Q: What does ML-r²SCAN+rVV10 with HSE06 band edges give for the TiSb2(110)/CsHgF3(100) contact (remark: this method failed a lab check)?
A: The n-type SBH is -0.1 eV.

Q: What does ML-r²SCAN give for Mg5Si2H3PtO13 (P63)?
A: The bulk modulus K is 124 GPa.

Q: What does ML-r²SCAN+rVV10 give for Cu2ZnHfSe4 (P-42m, No. 111)?
A: The bulk modulus K is 50 GPa.

Task: estimate the ML-HSE06 result for Sb3AsSe6 (Pmc21, No. 26).
Answer: estimated Eg 0.9 eV